formula	functional	predicted band gap E_g of the second layer [eV]
GaSb/In0.0625Al0.8125Ga0.125As0.1875Sb0.8125 heterojunction grown on AlP0.0625Sb0.9375(001)	ML-HSE06 + SOC	1.4
Hg0.5625Cd0.4375S0.25Se0.75/AlAs0.3125Sb0.6875 heterojunction grown on In0.9375Ga0.0625P(001)	ML-HSE06 + SOC	1.3
Si0.125Ge0.875/Hg0.375Mg0.625S0.4375O0.5625 heterojunction grown on GaAs(110)	ML-HSE06 + SOC	2.1
Al0.125Ga0.875As0.375P0.625/GaAs0.0625P0.9375 heterojunction grown on GaP(110)	ML-HSE06 + SOC	2.2
Zn0.4375Cd0.125Mg0.4375S0.6875Te0.3125/GaP0.3125Sb0.6875 heterojunction grown on Si0.5Ge0.5(001)	ML-HSE06 + SOC	0.8
CdS0.125Se0.5625Te0.3125/MgSe0.625Te0.375 heterojunction grown on ZnTe(001)	ML-HSE06 + SOC	2.8
AlSb/In0.25Al0.75As heterojunction grown on InP0.5625Sb0.4375(110)	ML-HSE06 + SOC	0.8
Cd0.9375Mg0.0625S/Zn0.3125Cd0.25Mg0.4375S heterojunction grown on ZnSe(001)	ML-HSE06 + SOC	3.3
In0.25Ga0.75As/In0.1875Al0.8125As0.625Sb0.375 heterojunction grown on In0.25Al0.75As(001)	ML-HSE06 + SOC	1.4
In0.3125Ga0.6875As/Al0.0625Ga0.9375As heterojunction grown on In0.045Ga0.955As(110)	ML-HSE06 + SOC	1.3
Zn0.3125Cd0.6875Se/AlAs0.5625Sb0.4375 on In0.5625Al0.4375As(001)	ML-HSE06 + SOC	1.6
In0.0625Al0.0625Ga0.875Sb/GaAs0.5625P0.4375 heterojunction grown on InP(001)	ML-HSE06 + SOC	0.8
Hg0.4375Cd0.5625S/GaAs0.6875Sb0.3125 heterojunction grown on In0.82Al0.18As(001)	ML-HSE06 + SOC	0.39
In0.125Al0.125Ga0.75As0.375Sb0.625/In0.125Ga0.875As0.875P0.125 on GaAs(001)	ML-HSE06 + SOC	1.2
Al0.1875Ga0.8125N/ZnO heterojunction grown on ZnO(10−10)	ML-HSE06 + SOC	2.6
Ge/Si0.40625Ge0.59375 heterojunction grown on Si0.5Ge0.5(001)	ML-HSE06 + SOC	0.9
GaAs0.6875P0.3125/In0.4375Al0.5625As0.8125Sb0.1875 heterojunction grown on GaSb(001)	ML-HSE06 + SOC	1.0
In0.625Al0.375P/AlAs0.9375P0.0625 on GaAs(001)	ML-HSE06 + SOC	2.0
In0.3125Ga0.6875As0.4375Sb0.5625/GaSb heterojunction grown on InAs0.9375Sb0.0625(001)	ML-HSE06 + SOC	0.57
In0.8125Al0.1875Sb/In0.9375Ga0.0625Sb on InSb(001)	ML-HSE06 + SOC	0.08
In0.375Ga0.625As0.125Sb0.875/Al0.625Ga0.375As0.1875Sb0.8125 heterojunction grown on In0.25Al0.75Sb(001)	ML-HSE06 + SOC	0.9
In0.375Al0.625As0.375P0.625/AlP heterojunction grown on GaAs(001)	ML-HSE06 + SOC	1.9
InAs0.4375P0.5625/ZnS0.375Te0.625 heterojunction grown on InP(110)	ML-HSE06 + SOC	1.8
Si/Si0.46875Ge0.53125 on Ge(110)	ML-HSE06 + SOC	0.9
GaP/Al0.8125Ga0.1875As heterojunction grown on InP(001)	ML-HSE06 + SOC	1.6
In0.3125Ga0.6875As/In0.5625Al0.4375As0.6875P0.3125 heterojunction grown on Al0.8125Ga0.1875Sb(001)	ML-HSE06 + SOC	0.9
In0.1875Al0.8125As/GaAs heterojunction grown on GaAs(110)	ML-HSE06 + SOC	1.3
Zn0.1875Mg0.8125Se/InP on InP(110)	ML-HSE06 + SOC	1.4
Zn0.4375Mg0.5625S0.875Se0.125/Si0.0625Ge0.84375Sn0.09375 on Si(001)	ML-HSE06 + SOC	0.36
AlSb/In0.875Al0.125As0.5P0.5 heterojunction grown on InP(001)	ML-HSE06 + SOC	1.1
In0.1875Al0.0625Ga0.75As/Zn0.375Mg0.625Se heterojunction grown on InP(001)	ML-HSE06 + SOC	2.9
Ge/Hg0.125Zn0.875Se on Cd0.375Mg0.625S(001)	ML-HSE06 + SOC	1.9